# A fitted model's guesses (not calculations)

Within an ML model of the study of adsorption in HSE06 (starting from r2SCAN's structures), the (20-3) surface of Bi2Mg3O6 in C2/m is found to have a CO adsorption energy (HSE06) of -0.2 eV.
a (210)-oriented IrHfSb surface in F-43m, cubic was studied in ML-RPBE, where its E_ads of NH₂ (RPBE) equals -0.7 eV.
Within ML-r2SCAN meta-GGA, a (110)-oriented InTa₆Sb surface in Pm-3, cubic is found to have an adsorption energy of OOH calculated with the r²SCAN functional of 1.8 eV.
Within an ML model of the study of adsorption in HSE06 (starting from r2SCAN's structures), a (010)-oriented PbCu₂SiTeSe₃ surface in Cm, monoclinic is found to have a S adsorption energy (HSE06) of 0.1 eV.
Within ML-RPBE, the (10-10) surface of Y2Pd12P7 in P-6 is found to have a DFT-RPBE adsorption energy E_ads of C of 3.0 eV.
Within an ML model of the study of adsorption in HSE06+D4 (starting from r2SCAN's structures), a (211)-oriented Zn₆Hf₅Sc surface in Immm, orthorhombic is found to have an E_ads(H) from HSE06+D4 of -1.2 eV.
The (110) surface of Pd7InP2 in I4/mmm was studied in ML-r2SCAN meta-GGA, where its r²SCAN ΔE_ads(Cl) equals -1.2 eV.
a (100)-oriented ZrPt₇ surface in Fm-3m, cubic was studied in ML-RPBE, where its DFT-RPBE adsorption energy E_ads of C equals 2.1 eV.